Estimates, from a fitted model

# ML-estimated Debye temperature Θ_D [K]; ML-estimated energy of formation [eV/atom]; ML-estimated thermal conductivity [W/(m K)]; ML-estimated average atomic volume [Å³ per atom]
SrSn6Cu7, 270 -0.17 33 18.78
La$_{0.3}$Sb$_{1.7}$Pt, 240 -0.70 2.7 23.2
HfGa4As2 (P42/mnm), 270 -0.42 7.0 19.73
Sn$_5$La (#11), 200 -0.40 18 27.7
PbBi$_6$Ba$_3$S$_{13}$, 200 -0.88 0.60 26.7
Nb$_5$Ag, 290 0.07 24 17.83
Hg$_2$CrCsS$_4$, 150 -0.70 0.55 26.9
Sc$_2$Ge$_{0.47}$Fe$_{0.53}$, 370 -0.52 2.2 19.75
KAs$_2$Ru$_2$, 230 -0.45 12 20.9
Ru$_4$Bi$_{12}$Pr, 170 -0.13 1.6 26.1
Mo$_2$P, 440 -0.45 16 14.11
MgMn$_6$Si$_6$, 650 -0.30 6.9 12.47
SrGe2Sb2, 240 -0.42 2.1 27.9
Nb2SiC, 510 -0.61 31 13.62
Re$_3$Si$_7$ (#63), 550 -0.28 36 12.99
FeC4P8H4 (Cmcm), 330 0.13 6.1 16.19